Compound, Method, Remark, Band offset VBM(In₀.₈₇₅Al₀.₁₂₅As₀.₂₅P₀.₇₅) − VBM(GaAs₀.₁₈₇₅Sb₀.₈₁₂₅) [eV]
"interface of In₀.₈₇₅Al₀.₁₂₅As₀.₂₅P₀.₇₅ with GaSb₀.₈₁₂₅As₀.₁₈₇₅, (001) orientation, at the in-plane lattice constant of AlAs₀.₆₈₇₅Sb₀.₃₁₂₅", ML-HSE06 with spin–orbit coupling, this method failed a lab check, -1.1